Estimated by a model fitted to DFT

monoclinic ZrO2, Sn substituting for Zr and Y on the Zr sublattice side by side by surrogate HSE06 => energy released by the reaction Sn_Zr(0) + Y_Zr(0) → Sn_Zr–Y_Zr(0) 0.29 eV
theta-Al2O3 (C2/m), Ga_Al-Co_i pair by surrogate HSE06 (remark: shallow levels aren't counted) => location of ε(+1/0) above the valence band edge 5.32 eV
anatase (TiO2), Ta on Ti's site next to interstitial Cu by surrogate HSE06 => energy gain upon Ta_Ti(+1) + Cu_i(+2) → Ta_Ti–Cu_i(+3) -0.22 eV
tetragonal SrTiO3, silicon substituting for strontium paired with a lithium atom at an interstitial site by ML-predicted HSE06 (remark: shallow levels aren't counted) => +3/+1 thermodynamic level (from VBM) 3.01 eV
rhombohedral LaAlO3 (R-3c), Ga on La's site next to Hf on Al's site by estimated HSE06 (remark: shallow levels aren't counted) => thermodynamic charge transition level (+3/+2) from the valence band 0.01 eV
Y2O3 (Ia-3), migration of interstitial Ni, bixbyite, charge +1 by surrogate r2SCAN => migration barrier 0.92 eV
ZnSe (F-43m), Ge migration by the interstitial mechanism, zinc-blende, charge +2 by surrogate r2SCAN => migration energy 1.1 eV
CoSi2 (Fm-3m), vacancy-mediated La diffusion, fluorite-type, on Co's site, paired with a vacancy of Co by ML-estimated r2SCAN => migration energy 2.81 eV